Surrogate-model predictions

NdMg2(111) [Fd-3m] on top of AlTi4N3(0001) [P63/mmc]
functional: ML-predicted r2SCAN+rVV10
work of separation: 2.94 J/m²

TaRu(110) [P4/mmm] on top of NbN(100) [Fm-3m]
functional: ML-predicted r2SCAN+rVV10
work of separation: 3.42 J/m²

P-62m TaN(10-10) on Pm-3m YPt3(111)
functional: ML-predicted r2SCAN+rVV10
work of separation: 4.64 J/m²

I-42d ZnGeP2(110) on Fm-3m BaF2(110)
functional: ML-predicted r2SCAN+rVV10
work of separation: 0.29 J/m²